{"compound": "NiRhCl4", "space_group": "No. 2", "method": "ML-r²SCAN+U", "shear wave velocity [km s⁻¹]": 1.92}
{"compound": "Y6Sc3Ta3Fe2Pd18", "space_group": "No. 5", "method": "ML-DFT (r2SCAN)", "shear wave velocity [km s⁻¹]": 2.17}
{"compound": "Ag2MgF4", "space_group": "No. 55", "method": "ML-DFT (r2SCAN)", "shear wave velocity [km s⁻¹]": 1.91}
{"compound": "Zr3Zn3FeCo7Ni2Au", "space_group": "No. 189", "method": "ML-DFT (r2SCAN)", "shear wave velocity [km s⁻¹]": 2.58}
{"compound": "BiWF6", "space_group": "No. 148", "method": "ML-r²SCAN+U", "shear wave velocity [km s⁻¹]": 1.34}
{"compound": "LaPdCuGa", "space_group": "No. 187", "method": "ML-DFT (r2SCAN)", "shear wave velocity [km s⁻¹]": 1.90}
{"compound": "Hf5FeGe2", "space_group": "No. 139", "method": "ML-DFT (r2SCAN)", "shear wave velocity [km s⁻¹]": 2.24}
{"compound": "Ba7W4O19", "space_group": "No. 12", "method": "ML-DFT (r2SCAN)", "shear wave velocity [km s⁻¹]": 2.49}
{"compound": "Ir3Ge", "space_group": "No. 140", "method": "ML-DFT (r2SCAN)", "shear wave velocity [km s⁻¹]": 2.48}
{"compound": "Pd2PtAs3", "space_group": "No. 194", "method": "ML-DFT (r2SCAN)", "shear wave velocity [km s⁻¹]": 1.77}
{"compound": "YBi6SbIrRu3", "space_group": "No. 1", "method": "ML-r²SCAN+rVV10", "shear wave velocity [km s⁻¹]": 1.79}
{"compound": "LaRhCuP2", "space_group": "No. 119", "method": "ML-DFT (r2SCAN)", "shear wave velocity [km s⁻¹]": 2.88}
{"compound": "Na2SiB2TeO8", "space_group": "No. 14", "method": "ML-DFT (r2SCAN)", "shear wave velocity [km s⁻¹]": 3.06}
{"compound": "BaGeTe2", "space_group": "No. 123", "method": "ML-r²SCAN+rVV10", "shear wave velocity [km s⁻¹]": 2.05}
{"compound": "La2CuScTe5", "space_group": "No. 62", "method": "ML-DFT (r2SCAN)", "shear wave velocity [km s⁻¹]": 2.07}
{"compound": "Sc2CrNi5C2", "space_group": "P4/mbm", "method": "ML-DFT (r2SCAN)", "shear wave velocity [km s⁻¹]": 3.39}
{"compound": "CaBiIrO5", "space_group": "No. 14", "method": "ML-r²SCAN+U", "shear wave velocity [km s⁻¹]": 2.45}
{"compound": "TaTi3RuW4", "space_group": "No. 194", "method": "ML-DFT (r2SCAN)", "shear wave velocity [km s⁻¹]": 2.52}
{"compound": "Ga3Rh2PtIn3", "space_group": "No. 189", "method": "ML-DFT (r2SCAN)", "shear wave velocity [km s⁻¹]": 2.05}
{"compound": "Li2SO4", "space_group": "No. 157", "method": "ML-DFT (r2SCAN)", "shear wave velocity [km s⁻¹]": 3.15}
{"compound": "Mo3Cr3Ge2", "space_group": "No. 129", "method": "ML-DFT (r2SCAN)", "shear wave velocity [km s⁻¹]": 3.53}
{"compound": "Ge4PdSi", "space_group": "No. 124", "method": "ML-DFT (r2SCAN)", "shear wave velocity [km s⁻¹]": 2.33}
{"compound": "Zn2LuSc3O8", "space_group": "R-3m", "method": "ML-r²SCAN+U", "shear wave velocity [km s⁻¹]": 3.58}
{"compound": "BaRaSr4Ta3F2", "space_group": "No. 25", "method": "ML-r²SCAN+rVV10", "shear wave velocity [km s⁻¹]": 1.63}